Learned estimates of DFT results for known or invented materials.

With ML-r2SCAN meta-GGA, we obtain for Mn9Ta2 [C2/m] a cohesive energy with spin-orbit coupling of 3.97 eV/atom.
With ML-r2SCAN with HSE06 band edges, we obtain for C replacing N in MgGeN2 [Pna2_1] (at the allowed chemical potentials that minimize its formation energy) (remark: further charges may be stable) a formation energy with Fermi level at valence band top (charge +2) of 2.11 eV.
Calculations on Fm-3m LaTe(100) on Pmc21 ScAlN2(110) [wurtzite (10-10)], fit 2 with ML-r2SCAN+rVV10 yield an interface dipole of 0.54 eV.
Calculations on Sb3AsTe2 [Immm] with ML-r2SCAN+rVV10 yield a states at Fermi level of 0.441 per eV per atom.
With ML-r2SCAN+rVV10 with HSE06 band edges, we obtain for the SrSe(100)/KF(100) heterojunction, fit 2 a conduction offset (film less substrate) of -0.78 eV.
Calculations on Ti3Li3B2S14I6 [R3m] with ML-r2SCAN meta-GGA yield a volume of 26.4 Å³/atom.
With ML-r2SCAN meta-GGA, we obtain for CaNiTi2O6 [C2/c] an electron density of states mass of 11.7 m_e.
Calculations on V4SrO10 [C2/c] with ML-r2SCAN+U yield a log moment slope with log volume of 0.13.
Calculations on Nb replacing Zr in polar orthorhombic ZrO2 with ML-r2SCAN with HSE06 band edges (remark: further charges may be stable) yield a transition level below conduction band (0/-1) of 1.28 eV.
Calculations on Al2CdSiP4 [I-42m] with ML-r2SCAN+rVV10 and r2SCAN yield a largest longitudinal d of 0.4 pC/N.
Calculations on SnGaCaCl [P3m1] with ML-r2SCAN meta-GGA yield a distance to the next conduction band of 0.80 eV.
With ML-r2SCAN meta-GGA, we obtain for Ba2Sr3Sc5Au10 [P-62m] a states at Fermi level of 0.71 per eV per atom.
Calculations on Al3Zr5Hf [P6_3/mcm] with ML-r2SCAN meta-GGA (remark: probably metallic, and in good metals electrons carry most of the heat) yield a minimum lattice thermal conductivity of 0.86 W/(m K).
Calculations on Rb9SiB2O9 [P2_1/m] with ML-HSE06 hybrid DFT yield an electronic polarisability of 38.4 Å³ per formula unit.
With ML-r2SCAN+U, we obtain for CoPtFeO6 [P4_2nm] a universal anisotropy index of 1.74.
Calculations on AgPd6Hf [Pnma] with ML-r2SCAN meta-GGA yield a predicted band gap with spin-orbit coupling of 0.00 eV.
Calculations on NpCeNa2S4 [P2/m] with ML-HSE06 hybrid DFT yield a predicted least direct gap with spin-orbit coupling of 1.97 eV.
With ML-r2SCAN meta-GGA, we obtain for ordered Cs0.5K1.5S [C2/m] a hole Frohlich coupling of 7.7.
With ML-r2SCAN+rVV10, we obtain for NaCdInBi2 [P2/m] an elastic constant (C44) of 13.8 GPa.
With ML-r2SCAN meta-GGA, we obtain for Mg2CdZnSe4 [I-42m] an electron polaron mass of 0.192 m_e.
With ML-HSE06 hybrid DFT, we obtain for the (100) face of CuSeO4 [Pnma] (from the bulk band edges) an electron affinity of 5.90 eV.
With ML-r2SCAN+rVV10, we obtain for BiCuCaAs [P4/nmm] a wavelength (dip in reflectance) of 478 nm.
Calculations on FeCu2YBa2O7 [Ima2] with ML-r2SCAN+U yield a density of 6.04 g/cm³.
Calculations on Dy2O4 [P-3m1] with ML-r2SCAN shifted to the HSE06 gap yield a refractive index at 589 nm (along c) of 2.02.